Neural-network predictions for possibly hypothetical materials (not simulated directly).

ML-DFT (PBEsol) predicts that Co6Ge2Si in #38 has a phonon-limited resistivity at 300 K of 86 μΩ cm.
ML-hybrid DFT (HSE06) predicts that Co2F6Ra in #15 has an electronic permittivity of 2.36.
ML-DFT (r2SCAN) predicts that AgPd5Zr2 in #123 has an estimated band gap of 0.00 eV.
ML-r2SCAN with HSE06's shift gives amorphous 52CaO·27HfO2·21GeO2 (remark: a learned potential made the glass; this method failed a lab check) an estimated Tauc gap of 5.20 eV.
ML-r2SCAN, averaged at 300 K, over all directions gives AgDyTe2 in #113 a mean hole mass of 0.43 mₑ.
ML-DFT (r2SCAN) predicts that a (1 1 0)-oriented C4N5Rb surface in #14 has an ionization energy of 7.27 eV.
an ML model of a dielectric-dependent hybrid+SOC predicts that the β-Al1.25In0.5Ga0.25O3/β-AlIn0.5Ga0.5O3 interface (substrate: β-Al1.25In0.25Ga0.5O3(−201)) (remark: this method failed a lab check) has a hole barrier from the first layer into the second of -0.13 eV.
ML-DFT (r2SCAN) gives Co57Zn28Nb9Fe6 metallic glass (remark: a learned potential made the glass) a density of 8.57 g/cm³.
ML-r2SCAN+rVV10 predicts that PdGeSb in P213 has an energy of formation of -0.21 eV/atom.
ML-DFT (r2SCAN) gives the Pd3Re/amorphous ZrO2 interface (remark: a learned potential made the glass; this method failed a lab check) an effective work function of 4.56 eV.
ML-DFT (r2SCAN) gives a (1 2 1)-oriented Co4Tc surface in #87 a work function of 4.99 eV.
ML-r2SCAN+rVV10 gives a (0 1 1)-oriented As3Bi17O51Ti8 surface in #2 an ionization energy of 5.96 eV.